ML-r²SCAN gives ZnLaO2 (space group P21/m) an atomic volume of 16 Å³ per atom.